At the ML-vdW-DF-cx level, Ba₇Sr₂Y₄Al₃Au₅ in P6̄2m shows a predicted band gap of 0.0 eV.
According to ML-r2SCAN+rVV10, Fm-3m Pb(111) on P-31c Ti3O(10-11) (remark: this method failed a lab check) has a work of separation of 2.4 J/m².
At the ML-r2SCAN meta-GGA level, the (0001) surface of tantalum scandium carbide Ta₂ScC₃ in P3̄m1 shows a work function of 2.9 eV.
At the ML-r2SCAN with HSE06's shift level, amorphous Si94Mg6 oxynitride with 23% N (remark: a learned potential made the glass; this method failed a lab check) shows a predicted Tauc gap of 5.7 eV.
According to ML-HSE06 hybrid DFT, CaPt3O6 in Cmmm (remark: without LO-TO splitting) has a top optical phonon of 742 cm⁻¹.
At the ML-r2SCAN+rVV10 level, two-layer NiSe₂Cl₂ (remark: this method failed a lab check) shows a work of separation of 0.25 J/m².
According to ML-r2SCAN meta-GGA, the (101̄1) surface of lanthanum rhodium iridium nitride La₆Rh₂IrN in R3 has a work function of 2.6 eV.
According to ML-HSE06 + SOC, the junction between Ge₁₋ₓSnₓ (x = 0.0625) and AlₓGa₁₋ₓAs (x = 0.8125), coherently strained to (001)-oriented GaAs (remark: this method failed a lab check) has an electron barrier from the first layer into the second of 0.1 eV.
At the ML-r2SCAN meta-GGA level, Mg₁₃Nb₄Zn₂Pd₄Rh₅ in P4/mmm shows a predicted band gap of 0.0 eV.
At the ML-r2SCAN+rVV10 level, zirconium(IV) nitride in R3̄m shows a predicted band gap of 1.3 eV.
According to ML-r2SCAN+rVV10, the (1-10) surface of Li3Cl5F10 in P-1 has a surface energy of 0.2 J/m².
At the ML-r2SCAN meta-GGA level, (Lu,Pm)Ox-inserted amorphous SiO₂/HfO₂ (inserted cations: 50% Lu, 50% Pm) (remark: a learned potential made the glass; this method failed a lab check; the HfO2 is largely crystalline) shows a threshold shift of -0.40 V.
At the ML-r2SCAN+rVV10 level, the Sn(100)/1L α-In₂Se₃ (octahedral In down) junction shows a unrelaxed work of separation of 0.5 J/m².
At the ML-r2SCAN meta-GGA level, La2SnO5 in C2/m (temperature: 300) shows a mean lattice thermal conductivity with one isotope of each element at 300 K by the Boltzmann equation in r2SCAN of 4 W/(m K).
At the ML-HSE06 hybrid DFT level, amorphous Si15Sb12Ge6Se57Te10 (remark: a learned potential made the glass) shows a predicted gap without tail states of 2.3 eV.
According to ML-r2SCAN meta-GGA, the (01-18) surface of CsAlSbH in R3m has an ionization potential of 3.7 eV.